Estimates, from a fitted model

For each compound: ML-estimated enthalpy of formation ΔH_f [eV/atom]; ML-estimated bulk modulus K [GPa]; ML-estimated Debye temperature [kelvins]; ML-estimated coefficient of thermal expansion [10⁻⁶/K]
Al$_2$Zn$_{17}$: -0.07, 77, 333, 24.1
Nd$_5$Cr$_2$B$_6$: -0.41, 100, 349, 8.7
YNi$_{13}$: -0.15, 170, 429, 12.2
Tl$_3$Se$_2$: -0.33, 24, 106, 20.6
Fe2Ge2O7: -1.80, 120, 502, 6.4
ScTlAl$_2$Pt$_6$: -0.86, 190, 257, 11.2
ClH$_2$: -0.34, 4.6, 171, 41.1
Ce$_3$Al$_5$: -0.51, 69, 303, 12.4
Ga$_2$O: -1.06, 64, 328, 16.6
Ru$_{0.9}$La$_{0.1}$S$_{1.96}$: -0.73, 150, 476, 8.4
monoclinic CaH$_8$SO$_8$ (P2$_1$/c, no. 14): -1.49, 30, 380, 25.3
LiPrF$_4$: -4.03, 78, 373, 14.7
BeAl: -0.02, 90, 701, 15.7
PbPdO$_3$: -0.79, 100, 272, 7.9
cubic KH$_2$ClO (Pm-3m, no. 221): -1.51, 18, 274, 33.2
CaAlSnO$_4$F: -3.01, 120, 509, 8.4
Pd3PbO4: -0.75, 150, 293, 8.9
Cu5Si2Cl6O30: -0.52, 27, 310, 20.8
Li$_2$SnF$_4$: -2.78, 32, 309, 25.1
cubic FeC (Fm-3m, no. 225): 0.09, 240, 668, 9.8
monoclinic MgWS$_4$ (P2/c, no. 13): -0.85, 55, 254, 13.1
monoclinic Ho$_4$N$_2$S$_3$ (C2/m, no. 12): -2.22, 80, 290, 8.2
CoCr: 0.03, 200, 526, 9.6
manganese dihydride: -0.12, 73, 528, 18.5
Na$_3$Al$_2$: 0.00, 23, 292, 38.7
Ge$_{2.98}$Ni$_{10.02}$: -0.27, 190, 444, 13.2
La$_5$Bi$_3$: -0.97, 54, 173, 13.1
monoclinic Hf$_6$C$_3$O$_2$ (C2/m, no. 12): -1.73, 230, 402, 7.4
Y$_4$MgOs: -0.23, 63, 241, 11.2
N6Cl4O2: 0.12, 7.3, 169, 35.1
CuI$_2$: -0.23, 18, 134, 23.0
Ba$_{1.6}$Ca$_{0.4}$C$_2$O$_6$: -2.54, 55, 342, 21.9